* YAg–H-terminated diamond(001) interface: ML-DFT (r2SCAN) interface energy per unit area 1.01 J m-2
* Ba on AlGaAs2(001): ML-DFT (r2SCAN) interface energy per unit area -1.98 J m-2
* ScNiSi on ZnO(000-1): ML-DFT (r2SCAN) interface energy per unit area -3.02 J m-2
* HfPt3 on diamond(111): ML-DFT (r2SCAN) interface energy per unit area 4.05 J m-2
* Pt3Sn–GaSb(001) interface: ML-DFT (r2SCAN) interface energy per unit area -0.08 J m-2
* Zr3Cu4Si2–diamond(001) interface: ML-DFT (r2SCAN) interface energy per unit area 3.35 J m-2
* PdSn4–β-Ga2O3(-201) interface: ML-DFT (r2SCAN) interface energy per unit area 1.00 J m-2
* VPd3 on CdS(10-10): ML-DFT (r2SCAN) interface energy per unit area 0.71 J m-2